| formula | symmetry | functional | vibrational Helmholtz free energy at 298 K [meV per atom] |
|---|---|---|---|
| monoclinic Ce4Si3S12 | P21/m | ML-r2SCAN | -2 |
| monoclinic SrLi2CaCu2O4 | Cm | ML-r2SCAN | 26 |
| hexagonal La3NdBeS7 | P63 | ML-r2SCAN | -12 |
| hexagonal Bi2MgGaO6 | P63/mmc | ML-r²SCAN+U | 21 |
| monoclinic YAl2LiO6 | C2/c | ML-r²SCAN+U | 59 |
| hexagonal WCo3 | P63/mmc | ML-r2SCAN | -1 |
| triclinic Rb2La2Ta2O9 | P-1 | ML-r2SCAN | 18 |
| trigonal MgThI6 | P-31c | ML-r²SCAN+rVV10 | -80 |